Estimates, from a fitted model

For each compound: ML-estimated band gap [eV]; ML-estimated incompressibility [GPa]; ML-estimated formation enthalpy [eV/atom]; ML-estimated melting temperature [kelvins]
Cu$_2$O$_2$S$_2$Sm$_2$Zn: 2.4, 96, -1.97, 1570
Br$_6$RbTl$_2$V: 1.8, 14.8, -1.24, 749
Ba$_2$Si$_{0.95}$Sn$_{0.05}$S$_4$: 3.6, 38.0, -1.89, 1621
Cl$_3$MoO$_6$Yb$_3$: 3.3, 84, -2.95, 1620
AgAuCs$_2$I$_6$: 1.1, 14.7, -0.81, 753
Te$_{0.79}$Se$_{0.21}$: 0.56, 20.8, -0.03, 660
Bi$_3$O$_{11}$Se$_2$Tl: 3.2, 71, -1.09, 1034
beryllium arsenide: 1.3, 83, -0.28, 1766
BiTm$_2$Ga$_{0.2}$In$_{0.8}$S$_6$: 1.6, 58, -1.38, 1414
NaYbSe$_{1.8}$S$_{0.2}$: 1.9, 47.5, -1.79, 1495
Zn$_{0.6}$Ca$_{1.4}$Os$_2$O$_7$: 0.48, 140, -1.80, 1552
BiSiZn: 0.39, 49.8, 0.08, 712
Cu7GeIO5: 1.9, 76, -0.78, 1284
BO$_3$RbZn (P$\bar{1}$): 4.2, 47.9, -2.29, 1200
Al$_{0.8}$Fe$_{0.2}$AgO$_2$: 2.7, 168, -2.03, 1593
ClErNd$_2$O$_4$: 4.6, 94, -3.64, 2160
FeGa$_{0.6}$Cr$_{0.4}$O$_2$: 1.8, 158, -1.77, 1693
Cs2SrGe3S8: 3.2, 20.3, -1.08, 1035
Ca0.9Sr0.1AgP: 0.9, 72, -0.82, 1508
Eu$_{0.85}$Pr$_{0.15}$O: 0.9, 105, -3.21, 2272
Eu$_6$MnS$_{16}$Sb$_3$Y$_3$: 1.4, 54, -1.75, 1453
RbSb$_7$: 0.52, 21.3, -0.11, 647
Hg$_3$LaP$_3$: 0.51, 54, -0.44, 999
Ba$_2$MgNa$_4$P$_2$S$_{10}$: 3.6, 33.9, -1.41, 1131